Learned estimates of DFT results for real and hypothetical materials (not simulated directly)

## Ta2Pb6ClF27 (space group Pnnm, orthorhombic), carriers: holes
ML-HSE06 with spin-orbit coupling where it matters, averaged at 300 K, over all directions results
average effective mass of holes with the HSE06 hybrid functional: 4.2 m_e

## Nd2Be2SiO7 (space group P-421m, tetragonal)
ML-r2SCAN+rVV10, averaged at 300 K results
mean hole effective mass m_h*: 4.5 m_e

## C4H6MnO5 (space group Cc)
ML-r2SCAN+U results
effective mass (holes): 23.0 m_e

## Mn2(VO4)(V2O7) (space group P-1, triclinic)
ML-r2SCAN+U results
effective mass (holes): 9.5 m_e

## LiGd2HI4 (space group Pmma, orthorhombic)
ML-r2SCAN+rVV10 results
effective mass (holes): 2.23 m_e

## C14H10CuN2O8 (space group P-1, triclinic)
ML-r2SCAN+rVV10 results
effective mass (holes): 18.7 m_e

## NaAgZn2Cl6 (space group C2/c)
ML-r2SCAN+rVV10 results
effective mass (holes): 4.5 m_e

## C13H11BrSr2O (space group P-1, triclinic)
ML-r2SCAN+rVV10 results
effective mass (holes): 6.8 m_e

## C14H20FNOS (space group P21, monoclinic)
ML-r2SCAN+rVV10 results
effective mass (holes): 12.1 m_e

## Mg4Ru2O9 (space group P-3c1, trigonal)
ML-DFT (r2SCAN) results
effective mass (holes): 5.7 m_e

## Cs2AgB3F12 (space group R-3m, rhombohedral)
ML-r2SCAN+U results
effective mass (holes): 45 m_e

## Cs4SnGe8 (space group I4mm, tetragonal)
ML-DFT (r2SCAN) results
effective mass (holes): 2.05 m_e

## Cs14NpTl7In7F45 (space group Cmc21, orthorhombic)
ML-DFT (r2SCAN) results
effective mass (holes): 48 m_e

## calcium nitride (space group R-3c, rhombohedral)
ML-DFT (r2SCAN) results
effective mass (holes): 2.71 m_e

## MgAl2As2Se (space group R3m, rhombohedral)
ML-r2SCAN+rVV10 results
effective mass (holes): 0.81 m_e

## MnSb3(PO4)6 (space group P1, triclinic)
ML-r2SCAN+U results
effective mass (holes): 20.5 m_e